# Values estimated by a neural network for real and hypothetical materials

GaN with a Ge0.8Ta0.2O1.28N0.55 overlayer was studied in ML-r2SCAN with hybrid band edges (remark: a learned potential made the glass; this method failed a lab check), where its electron barrier equals 0.99 eV. InGaAs2 with a Ca0.9Si0.1O1.1 overlayer was studied in ML-r2SCAN with hybrid band edges (remark: a learned potential made the glass; this method failed a lab check), where its electron barrier equals 2.46 eV. Within ML-r2SCAN with hybrid band edges, GaN with a Ca0.7Ge0.3O1.3 overlayer (remark: a learned potential made the glass; this method failed a lab check) is found to have an electron barrier of 1.28 eV. Within ML-r2SCAN with hybrid band edges, ML MoSe2 with a Hf0.6Dy0.4O1.8 overlayer (remark: a learned potential made the glass; this method failed a lab check; 4f levels left out) is found to have an electron barrier of 2.54 eV. Within ML-r2SCAN with hybrid band edges, ML MoTe2 with a Dy0.6Ga0.4O1.5 overlayer (remark: a learned potential made the glass; this method failed a lab check; 4f levels left out) is found to have an electron barrier of 1.85 eV. Within ML-r2SCAN with hybrid band edges, GaN with a B0.6Mg0.4O0.79N0.34 overlayer (remark: a learned potential made the glass; this method failed a lab check) is found to have an electron barrier of 3.07 eV. InSb with a La0.7Ti0.3O1.65 overlayer was studied in ML-r2SCAN with hybrid band edges (remark: a learned potential made the glass; this method failed a lab check), where its electron barrier equals 3.16 eV. Within ML-r2SCAN with hybrid band edges, GaN with a SixHf1−xO2 (x = 0.7) overlayer (remark: a learned potential made the glass; this method failed a lab check) is found to have an electron barrier of 3.46 eV. Within ML-r2SCAN with hybrid band edges, SiGe with an In2Ti2O7 overlayer (remark: a learned potential made the glass; this method failed a lab check) is found to have an electron barrier of 0.29 eV. Within ML-r2SCAN with hybrid band edges, 4H-SiC with a Ti0.7La0.3O1.35N0.34 overlayer (remark: a learned potential made the glass; this method failed a lab check) is found to have an electron barrier of -0.56 eV. Within ML-r2SCAN with hybrid band edges, InGaP2 with a Ti0.8Tm0.2O1.9 overlayer (remark: a learned potential made the glass; this method failed a lab check; 4f levels left out) is found to have an electron barrier of 0.76 eV. InAs with a BeO overlayer was studied in ML-r2SCAN with hybrid band edges (remark: a learned potential made the glass; this method failed a lab check), where its electron barrier equals 4.78 eV.